Output of a DFT surrogate (not simulated directly)

[ML-r²SCAN+rVV10 shifted to the HSE06 gap] triclinic C20H20Cl2V2O4 (P-1): birefringence at a wavelength of 589 nm = 0.220
[ML-r²SCAN shifted to the HSE06 gap] monoclinic Ho4BaGe5O17 (P2_1/m): birefringence at a wavelength of 589 nm = 0.0233
[ML-r²SCAN+U+rVV10 shifted to the HSE06 gap] CrSbBr6 (C2): birefringence at a wavelength of 589 nm = 0.168
[ML-r²SCAN shifted to the HSE06 gap] Ca2(CN2)F2 (P-3m1): birefringence at a wavelength of 589 nm = 0.32
[ML-r²SCAN+rVV10 shifted to the HSE06 gap] monoclinic HgTlLiS2 (C2/m): birefringence at a wavelength of 589 nm = 0.40
[ML-r²SCAN+U shifted to the HSE06 gap] PoV3O10 (P-1): birefringence at a wavelength of 589 nm = 0.48
[ML-r²SCAN+rVV10 shifted to the HSE06 gap] hexagonal H31C27N7O7 (P6_1): birefringence at a wavelength of 589 nm = 0.218
[ML-r²SCAN+U shifted to the HSE06 gap] columbite Nb2MnO6: birefringence at a wavelength of 589 nm = 0.112
[ML-r²SCAN shifted to the HSE06 gap with spin–orbit coupling] Fr3CsF4 (Cmmm): birefringence at a wavelength of 589 nm = 0.0024
[ML-r²SCAN shifted to the HSE06 gap] Na2LuWO4(AsO4) (Ibca): birefringence at a wavelength of 589 nm = 0.042
[ML-r²SCAN shifted to the HSE06 gap] triclinic PdMg2P2O8 (P-1): birefringence at a wavelength of 589 nm = 0.168
[ML-r²SCAN+rVV10 shifted to the HSE06 gap] C14F16CoBr6O4Se2 (P-1): birefringence at a wavelength of 589 nm = 0.33
[ML-r²SCAN+U shifted to the HSE06 gap] trigonal Hf2UTl3O9 (P-3m1): birefringence at a wavelength of 589 nm = 0.0046
[ML-r²SCAN+rVV10 shifted to the HSE06 gap] monoclinic AlMgSbTe (Pc): birefringence at a wavelength of 589 nm = 0.062
[ML-r²SCAN shifted to the HSE06 gap with spin–orbit coupling] tetragonal LaSr2O3I (P4/nmm): birefringence at a wavelength of 589 nm = 0.029
[ML-r²SCAN+rVV10 shifted to the HSE06 gap] monoclinic Au2Cs2Se3 (C2/c): birefringence at a wavelength of 589 nm = 0.48